Provenance: each value below was estimated by a machine-learned model emulating the named method, and none was calculated or measured. Some random noise has been added.

As for Sb(0001) on Ti-terminated Ti2SnC(0001) (211 MAX structure) with an amount of F equivalent to 0.86 ML trapped beneath the film (remark: not checked against measurements), the work of separation (relaxed separated slabs minus the joined interface, per unit area, with the impurity on its preferred side) with estimated r2SCAN comes out at 0.7 J/m2.
For Co-terminated CoSi(111) (FeSi structure) covered first with a sheet density of 1.2e15 O atoms per cm² and then with Au(111) (remark: this method has passed no lab check, and failed one on pairs that react), the relaxed adhesion energy (work per area to split the interface, minimized over which surface keeps the impurity) expected from estimated r²SCAN+rVV10 is about 0.3 J/m2.
According to estimated r2SCAN, the impurity-modified work of separation for the Pd(111)/TiN(001) (rock salt structure) interface with 0.20 ML of H (remark: not checked against measurements) equals 1.6 J/m2.
When a film of Mo(110) on LiF(001) (rock salt structure) with P at 7.9 atoms per nm² at the interface (remark: this method failed a lab check: a work of adhesion's change between two substrates) is treated with estimated r²SCAN+rVV10, the relaxed interfacial work of separation is 0.3 J/m2.
Estimated r²SCAN+rVV10 puts the relaxed separation work for the interface between Sn(100) and V-terminated SrVO3(001) (cubic perovskite structure) containing 8.2 atoms/nm² of Cl (remark: this method has passed no lab check, and failed one on pairs that react) at about 0.9 J/m2.
Density functional theory with estimated r²SCAN+rVV10 puts the relaxed separation work (lower of the values for leaving the impurity on the film or on the substrate) for CuPd(110) on Mo2N(001) (anti-anatase structure) with 1.1e15 atoms/cm² of Al between them (remark: this method has passed no lab check, and failed one on pairs that react) at about 3.9 J/m2.
For an interface holding 1.0e15 Zr atoms per square centimetre between Au(001) and MgGa2O4(001) (spinel structure) (remark: not checked against measurements), estimated r2SCAN gives the interfacial work of separation (both surfaces relaxed, impurity retained by the one that binds it more strongly) as about 1.82 J/m2.
The value we adopt for the estimated r²SCAN+rVV10 impurity-modified work of separation of an overlayer of In(101) on LaGaO3(120) (orthorhombic perovskite structure) with 8.8 F atoms per square nanometre at the buried interface (remark: this method failed a lab check: a work of adhesion's change between two substrates) is 1.48 J/m2.
Within the estimated r2SCAN approximation, the work of separation (relaxed separated slabs minus the joined interface, per unit area, with the impurity on its preferred side) for a film of Al(111) on MoSi2(101) (molybdenum disilicide structure) with 1/4 ML of Si at the interface (remark: not checked against measurements) takes the value about 1.69 J/m2.
Estimated r2SCAN predicts the work of separation after relaxation for Os(0001) on MoN(10-10) (δ-MoN structure) with 11.6 atoms/nm² of O where the two meet (remark: not checked against measurements) to be about 1.11 J/m2.
Turning to Ni(111) deposited over 0.15 ML of Si on BaF2(111) (fluorite structure) (remark: this method failed a lab check: a work of adhesion's change between two substrates), the estimated r²SCAN+rVV10 film-substrate work of separation (including relaxation, with the impurity remaining on the surface where it is more stable) amounts to 0.5 J/m2.
Turning to Cu(111)/TaN-terminated TaN(11-21) (ε-TaN structure) with O at a coverage of 1/3 ML between film and substrate (remark: not checked against measurements), the estimated r2SCAN relaxed interfacial work of separation amounts to 1.38 J/m2.
For CuAu(101) on SiC(10-10) (4H structure) with 2.4 atoms/nm² of H where the two meet (remark: not checked against measurements), the work of separation (relaxed separated slabs minus the joined interface, per unit area, with the impurity on its preferred side) at the estimated r2SCAN level of theory is 1.3 J/m2.
Question: For TiN(001)/Zr-terminated ZrB2(0001) (aluminium diboride structure) with an amount of N equivalent to 0.41 ML between film and substrate (remark: this method has passed no lab check, and failed one on pairs that react), what is the relaxed adhesion energy (work per area to split the interface, minimized over which surface keeps the impurity) in estimated r²SCAN+rVV10? Answer: 1.2 J/m2.
For the Ta(110)/Ni2Si(100) (Co2Si structure) stack with Cr impurities at 9.0e14 cm⁻² between the layers (remark: not checked against measurements), the film-substrate work of separation (including relaxation, with the impurity remaining on the surface where it is more stable) expected from estimated r2SCAN is 4.1 J/m2.
At the estimated r2SCAN level, the relaxed adhesion energy (work per area to split the interface, minimized over which surface keeps the impurity) for the Bi(0001)/NiSi2(110) (fluorite structure) interface with H at 2.14 monolayer coverage (remark: not checked against measurements) is 0.1 J/m2.
